Formula	Functional	Remark	Result
In<sub>0.375</sub>Ga<sub>0.625</sub>As<sub>0.375</sub>Sb<sub>0.625</sub>/In<sub>0.3125</sub>Al<sub>0.6875</sub>As<sub>0.25</sub>Sb<sub>0.75</sub> interface on GaSb(001)	ML-HSE06 + spin-orbit coupling	this method failed a lab check	conduction band offset of In<sub>0.3125</sub>Al<sub>0.6875</sub>As<sub>0.25</sub>Sb<sub>0.75</sub> with respect to In<sub>0.375</sub>Ga<sub>0.625</sub>As<sub>0.375</sub>Sb<sub>0.625</sub> 0.83 eV
ZnS<sub>0.4375</sub>Te<sub>0.5625</sub>/Al<sub>0.625</sub>Ga<sub>0.375</sub>As<sub>0.8125</sub>P<sub>0.1875</sub> interface on GaAs(001)	ML-HSE06 + spin-orbit coupling	this method failed a lab check	conduction band offset of Al<sub>0.625</sub>Ga<sub>0.375</sub>As<sub>0.8125</sub>P<sub>0.1875</sub> with respect to ZnS<sub>0.4375</sub>Te<sub>0.5625</sub> -0.13 eV
In<sub>0.1875</sub>Ga<sub>0.8125</sub>As/In<sub>0.125</sub>Ga<sub>0.875</sub>As<sub>0.6875</sub>P<sub>0.3125</sub> interface on GaAs(001)	ML-HSE06 + spin-orbit coupling	this method failed a lab check	conduction band offset of In<sub>0.125</sub>Ga<sub>0.875</sub>As<sub>0.6875</sub>P<sub>0.3125</sub> with respect to In<sub>0.1875</sub>Ga<sub>0.8125</sub>As 0.23 eV
Al<sub>0.4375</sub>Ga<sub>0.5625</sub>As/In<sub>0.3125</sub>Al<sub>0.5</sub>Ga<sub>0.1875</sub>As<sub>0.25</sub>P<sub>0.75</sub> interface on GaAs(001)	ML-HSE06 + spin-orbit coupling	this method failed a lab check	conduction band offset of In<sub>0.3125</sub>Al<sub>0.5</sub>Ga<sub>0.1875</sub>As<sub>0.25</sub>P<sub>0.75</sub> with respect to Al<sub>0.4375</sub>Ga<sub>0.5625</sub>As -0.21 eV
Si<sub>0.84375</sub>Ge<sub>0.15625</sub>/Si<sub>0.34375</sub>Ge<sub>0.65625</sub> interface on Si<sub>0.75</sub>Ge<sub>0.25</sub>(001)	ML-HSE06 + spin-orbit coupling	this method failed a lab check	conduction band offset of Si<sub>0.34375</sub>Ge<sub>0.65625</sub> with respect to Si<sub>0.84375</sub>Ge<sub>0.15625</sub> 0.27 eV
In0.4375Ga0.5625P/GaAs0.5625P0.4375 on GaAs(001)	ML-HSE06 + spin-orbit coupling	this method failed a lab check	conduction band offset of GaAs<sub>0.5625</sub>P<sub>0.4375</sub> with respect to In<sub>0.4375</sub>Ga<sub>0.5625</sub>P 0.05 eV
In<sub>0.875</sub>Al<sub>0.125</sub>As/aluminum antimonide interface on GaP<sub>0.0625</sub>Sb<sub>0.9375</sub>(001)	ML-HSE06 + spin-orbit coupling	this method failed a lab check	conduction band offset of AlSb with respect to In<sub>0.875</sub>Al<sub>0.125</sub>As 1.18 eV
Al0.625Ga0.375As0.875P0.125/AlAs on Al0.6875Ga0.3125As(001)	ML-HSE06 + spin-orbit coupling	this method failed a lab check	conduction band offset of AlAs with respect to Al<sub>0.625</sub>Ga<sub>0.375</sub>As<sub>0.875</sub>P<sub>0.125</sub> -0.14 eV